Properties predicted by machine learning.

At the ML-r2SCAN+rVV10 level, bilayer Ca2N (remark: this method failed a lab check) shows a work of separation of 0.504 J m-2. According to ML-r2SCAN+rVV10, bilayer Zr2SeAs (remark: this method failed a lab check) has a work of separation of 0.429 J m-2. At the ML-r2SCAN+rVV10 level, bilayer MgBr2 (remark: this method failed a lab check) shows a work of separation of 0.175 J m-2. According to ML-r2SCAN+rVV10, bilayer MoSb3 (remark: this method failed a lab check) has a work of separation of 0.418 J m-2. At the ML-r2SCAN+rVV10 level, bilayer ZrHfSe4 (remark: this method failed a lab check) shows a work of separation of 0.285 J m-2. According to ML-r2SCAN+rVV10, bilayer CuS2Cl (remark: this method failed a lab check) has a work of separation of 0.273 J m-2. According to ML-r2SCAN+rVV10, bilayer PdAsSe (remark: this method failed a lab check) has a work of separation of 0.461 J m-2. At the ML-r2SCAN+rVV10 level, bilayer TaFe2S2 (remark: this method failed a lab check) shows a work of separation of 0.364 J m-2. According to ML-r2SCAN+rVV10, bilayer ZnGeTe3 (remark: this method failed a lab check) has a work of separation of 0.298 J m-2. According to ML-r2SCAN+rVV10, bilayer LaSe3 (remark: this method failed a lab check) has a work of separation of 0.343 J m-2. According to ML-r2SCAN+rVV10, bilayer GaNH3F3 (remark: this method failed a lab check) has a work of separation of 0.538 J m-2. According to ML-r2SCAN+rVV10, bilayer HgPSe3 (remark: this method failed a lab check) has a work of separation of 0.272 J m-2. At the ML-r2SCAN+rVV10 level, bilayer Zn2Al2Te5 (remark: this method failed a lab check) shows a work of separation of 0.265 J m-2. According to ML-r2SCAN+rVV10, bilayer GeBi2Te4 (remark: this method failed a lab check) has a work of separation of 0.314 J m-2. At the ML-r2SCAN+rVV10 level, bilayer Pa2PtSe7 (remark: this method failed a lab check) shows a work of separation of 0.343 J m-2. According to ML-r2SCAN+rVV10, bilayer TiSe (remark: this method failed a lab check) has a work of separation of 0.436 J m-2. At the ML-r2SCAN+rVV10 level, bilayer VSe2Br2 (remark: this method failed a lab check) shows a work of separation of 0.229 J m-2. According to ML-r2SCAN+rVV10, bilayer PbBi2Te4 (remark: this method failed a lab check) has a work of separation of 0.307 J m-2. At the ML-r2SCAN+rVV10 level, bilayer 1T-Nb2CS2 (remark: this method failed a lab check) shows a work of separation of 0.393 J m-2. At the ML-r2SCAN+rVV10 level, bilayer SnI2 (remark: this method failed a lab check) shows a work of separation of 0.186 J m-2. According to ML-r2SCAN+rVV10, bilayer ZrTeS (remark: this method failed a lab check) has a work of separation of 0.283 J m-2. At the ML-r2SCAN+rVV10 level, bilayer SiTe2 (remark: this method failed a lab check) shows a work of separation of 0.296 J m-2. According to ML-r2SCAN+rVV10, bilayer WFeCl5 (remark: this method failed a lab check) has a work of separation of 0.214 J m-2. According to ML-r2SCAN+rVV10, bilayer CaVSe3 (remark: this method failed a lab check) has a work of separation of 0.370 J m-2. At the ML-r2SCAN+rVV10 level, bilayer Nb3WS8 (remark: this method failed a lab check) shows a work of separation of 0.377 J m-2. According to ML-r2SCAN+rVV10, bilayer GaGeTe (remark: this method failed a lab check) has a work of separation of 0.251 J m-2. According to ML-r2SCAN+rVV10, bilayer Ag2CrSe4 (remark: this method failed a lab check) has a work of separation of 0.344 J m-2. At the ML-r2SCAN+rVV10 level, bilayer NbNiTe5 (remark: this method failed a lab check) shows a work of separation of 0.351 J m-2. According to ML-r2SCAN+rVV10, bilayer Li2Ti(OH)6 (remark: this method failed a lab check) has a work of separation of 0.527 J m-2. At the ML-r2SCAN+rVV10 level, bilayer RhSe3 (remark: this method failed a lab check) shows a work of separation of 0.550 J m-2. At the ML-r2SCAN+rVV10 level, bilayer HfTe3 (remark: this method failed a lab check) shows a work of separation of 0.381 J m-2. According to ML-r2SCAN+rVV10, bilayer VCl3 (remark: this method failed a lab check) has a work of separation of 0.199 J m-2.